Estimated by a model fitted to DFT

With surrogate r2SCAN+rVV10, we obtain for W(110) bonded to fluorite-structured ThO2(110) (remark: this method failed a lab check: a work of adhesion's change between two substrates) an ideal work of separation of 1.51 J/m².